## orthorhombic Ca6MgNiPt (space group Immm)
ML-r2SCAN results
formation energy from the elements: -0.27 eV atom⁻¹